Properties predicted by machine learning for possibly hypothetical materials (not first-principles results)

1. tetragonal Ag9 In2 Zn1 in P4/mmm: ML-r²SCAN E_form -0.03 eV atom⁻¹